Crystal; Method; Remark; Young's modulus E [GPa]
a-Ti0.51Ge0.46O0.03 (density 2.881 g/cm³); ML-r2SCAN+rVV10; a learned potential made the glass; 163